| compound | symmetry | case | theory | remark | result |
|---|---|---|---|---|---|
| Sr2RuRh4C4 | Fmmm, No. 69 | - | ML-DFT (r2SCAN) | - | Poisson's ratio σ 0.301 |
| GeTeSO6 | Pm, No. 6 | H_i center, under the most favorable growth conditions for the defect | ML-r2SCAN with HSE06 band edges | further charges may be stable | energy of formation for net charge 0 with the electron chemical potential at the VBM 1.86 eV |
| P4/nmm InBi(001) on Fm-3m CdF2(111) | - | - | ML-r2SCAN+rVV10 | - | minimum distance across the interface d_min 2.99 Å |
| TlNaCeF6 | P-31c, No. 163 | - | ML-r2SCAN+SOC | - | r2SCAN+SOC band gap 1.87 eV |
| Sc2RhBi | P4/mmm, No. 123 | - | ML-DFT (r2SCAN) | - | abs. cross section per particle volume (small sphere in water, 700–1350 nm) 5.16 μm²/μm³ |
| Cs3CuWS5 | P2_1/m, No. 11 | - | ML-r2SCAN+rVV10 shifted to the HSE06 gap | - | 589 nm birefringence 0.38 |
| Sr3AsN | Pnma, No. 62 | - | ML-DFT (r2SCAN) | - | e⁻ polaron binding energy 46 meV |
| Ti2VIr5 | Pbam, No. 55 | - | ML-DFT (r2SCAN) | - | C13 210 GPa |